Source of all values: a machine-learned model estimating the named method's output, not calculations or measurements. Some random noise has been added.

The entry for CoSi (FeSi type) on SiGe(100) with interstitial Ni at the interface (remark: an idealized interface) records the estimated DFT-r2SCAN solute segregation energy (energy with the dopant at its preferred interface site less that with it in the semiconductor) as -2.1 eV.
Going by estimated DFT-r2SCAN, the segregation energy (best interface site versus semiconductor bulk, negative values favour pile-up) for one Co atom in an interstitial position located at the Si(110)/CaGe boundary (remark: an idealized interface) should be -1.6 eV.
For reference, the estimated DFT-r2SCAN segregation energy per dopant atom for Ga on a host lattice site in the interfacial region of La0.8Si0.2O1.6/Si(100) (remark: an idealized interface; a learned potential made the glass) is -0.7 eV.
Entry for a single Co interstitial at the interface between Hf and Si(100) (remark: an idealized interface): estimated DFT-r2SCAN dopant segregation energy = about -2.5 eV.
The estimated DFT-r2SCAN functional places the interfacial segregation energy (energy at the preferred interface site, taking the semiconductor interior as zero) for Zn occupying one Si site at the Yb/Si(111) interface (remark: an idealized interface) at -1.0 eV.
Property: segregation energy per atom (most stable interface position minus a position inside the semiconductor); system: B on the Si sublattice at the interface that Si(110) forms with GdSi2 (remark: an idealized interface); estimated DFT-r2SCAN value: about -0.8 eV.
For the best-site segregation energy of Se at a site normally held by Si at the interface between Ba0.8La0.2O1.1 and Si(100) (remark: an idealized interface; a learned potential made the glass), estimated DFT-r2SCAN yields about -1.5 eV.
Note on a single S atom replacing Si at the interface that Si(110) forms with Ta3Sn (remark: an idealized interface): interface segregation energy with estimated DFT-r2SCAN is about -2.5 eV.
For reference, the estimated DFT-r2SCAN bulk-to-interface segregation energy for the Pd_i defect at the plane of contact between LaGe and Si(110) (remark: an idealized interface) is -2.23 eV.
For a single S atom replacing Si at the RhGa/Si(100) interface (remark: an idealized interface), the interface segregation energy (referenced to the dopant inside the semiconductor, negative if the best interface site attracts it) at the estimated DFT-r2SCAN level of theory is about -2.6 eV.
Note that the estimated DFT-r2SCAN segregation energy (negative when the best interface site is more stable than a site inside the semiconductor) for the Pt/Si(111) heterointerface hosting a substitutional As atom (remark: an idealized interface) is about -0.61 eV.
